These calculated values have been blurred a little, so none is exact

[approximate r2SCAN] NiSi2, F atom at an interstitial site, fluorite-type: migration barrier (in all three dimensions) = 0.87 eV